Crystal, Theory, Remark, W_sep [J/m^2]
Sb(0001)/VB(101), ML-r2SCAN+rVV10, this method failed a lab check, 1.52
Sn(100)/baddeleyite-structured ZrO2(−111), ML-r2SCAN+rVV10, this method failed a lab check, 0.57
In(101)/ScB2(10−11), ML-r2SCAN+rVV10, this method failed a lab check, 1.82
Pd(001)/W5Si3(101), ML-r2SCAN+rVV10, this method failed a lab check, 4.65
Y(0001)/Hf-terminated SrHfO3(101), ML-r2SCAN+rVV10, this method failed a lab check, 1.88
Bi(0001)/C49-structured TiSi2(010), ML-r2SCAN+rVV10, this method failed a lab check, 0.84
Hf(0001)/MgGa2O4(001), ML-r2SCAN+rVV10, this method failed a lab check, 2.19
La(111) on CaF2(111) (fluorite structure), ML-r2SCAN+rVV10, this method failed a lab check, 0.61
Sc(0001) on SiO2(101) (α-cristobalite structure), ML-r2SCAN+rVV10, this method failed a lab check, 0.73
CuAu(101)/corundum-structured Al2O3(01−12), ML-r2SCAN+rVV10, this method failed a lab check, 1.00
CoAl(110)/LiAlO2(100), ML-r2SCAN+rVV10, this method failed a lab check, 0.51
CoAl(110) on ZrC(110) (rock salt structure), ML-r2SCAN+rVV10, this method failed a lab check, 3.83